crystal	symmetry	system	theory	remark	result
InTe2	C2/m	-	ML-DFT (r2SCAN)	-	r2SCAN electronic dielectric constant 14.6
Ag0.5Na0.5NbO3/K0.5Ag0.5Ta0.5Nb0.5O3 heterojunction, strained to NaTaO3 (001)	-	-	an ML model of a dielectric-dependent hybrid + SOC	this method failed a lab check	valence-band edge of Na0.5Ag0.5NbO3 above that of K0.5Ag0.5Ta0.5Nb0.5O3 0.42 eV
CaSiO3 (calcium metasilicate)	Pnma	(001) surface plane	an ML model of the study of adsorption in HSE06 (starting from r2SCAN's structures)	-	HSE06 adsorption energy of F 0.95 eV
1L-Bi2Se3 in contact with Al (100)	-	-	ML-r2SCAN+rVV10	-	unrelaxed work of adhesion 0.55 J m⁻²
OsRb5O6	C2/m	for T = 300 K	ML-DFT (r2SCAN)	-	k_L (no isotope scattering) 1.18 W/m-K
a-Si0.58Zr0.22Y0.2O1.9	-	-	ML-r2SCAN with HSE06's shift	a learned potential made the glass; this method failed a lab check	predicted Tauc bandgap E_g 5.83 eV
ScH2/H-terminated diamond (111) interface	-	-	ML-r2SCAN with HSE06 band edges	this method failed a lab check	n-type Schottky barrier 4.59 eV
a-Ge0.07Si0.64B0.29	-	-	ML-DFT (r2SCAN)	a learned potential made the glass	ΔE_form 0.25 eV/atom
Mo/AlGaN2 (000-1) interface	-	-	ML-DFT (r2SCAN)	-	areal energy density of the interface 1.45 J m⁻²
CrNdB4	Pbam	-	ML-DFT-PBEsol	-	bulk elastic modulus 207 GPa
ScGe/InAlP2 (001) interface	-	-	ML-r2SCAN with HSE06 band edges	this method failed a lab check	n-type Schottky barrier 0.87 eV
1L-h-BN in contact with RuO2 (110)	-	-	ML-r2SCAN+rVV10 with HSE06 band edges	this method failed a lab check	n-type Schottky barrier 3.92 eV
PtCrTa2	Fm-3m	-	ML-DFT (r2SCAN)	-	Drude plasma frequency 4.48 eV
Ga4Zn4Pr3	R-3	-	ML-DFT (r2SCAN)	-	G 45.4 GPa
TaZrSi2AsS	P4/nmm	-	ML-DFT (r2SCAN)	-	bulk elastic modulus 147 GPa
bilayer CrOCl	-	-	ML-r2SCAN+rVV10	this method failed a lab check	ideal work of separation 0.238 J m⁻²